Rough figures, taken from calculations and perturbed at random

- wurtzite GaN (P63mc), nearest-neighbour configuration of the Mg-on-Ga substitution and the Ga monovacancy: approximate HSE06 (remark: the host may rearrange around Mg_Ga–v_Ga(0); Mg_Ga–v_Ga can rearrange into a lower defect) complex binding energy for total charge 0 0.42 eV
- B1 MgO, first-neighbour pair formed by one Sc atom in place of a host Mg atom and a single Ti atom replacing Mg: approximate HSE06 binding energy with pair and constituents neutral 0.39 eV
- diamond cubic Si (Fd-3m), B_Si-Si_i pair: approximate HSE06 binding energy (positive if they attract) (B_Si(-1) + Si_i(+2) → B_Si–Si_i(+1)) 1.28 eV
- beta-Ga2O3, Ca on Ga's site next to Mg on Ga's site: approximate HSE06 energy released by the reaction Ca_Ga(0) + Mg_Ga(0) → Ca_Ga–Mg_Ga(0) 0.35 eV
- InGaZnO4 (P2/m), complex of N on the O site and W in place of one In atom, an ordered alloy: approximate HSE06 (remark: N_O–W_In(+5) is lower with its parts further apart; the host may rearrange around N_O–W_In(+5); N_O–W_In(+5) may not be converged; the host may rearrange around N_O(+2); W_In(+3) may not be converged) pair binding energy (N_O(+2) + W_In(+3) → N_O–W_In(+5)) -0.9 eV
- monoclinic ZrO2 (P21/c), Cl_O-Ge_Zr complex: approximate HSE06 defect-pair binding energy for Cl_O(+1) + Ge_Zr(-2) → Cl_O–Ge_Zr(-1) 1.09 eV
- alpha-Al2O3 (R-3c), Ca_Al-Zr_Al complex: approximate HSE06 pair binding energy (Ca_Al(+1) + Zr_Al(+1) → Ca_Al–Zr_Al(+2)) 0.15 eV
- alpha-quartz SiO2, As_Si-F_O pair: approximate HSE06 binding energy (positive if they attract) (Fermi level at mid-gap) 2.96 eV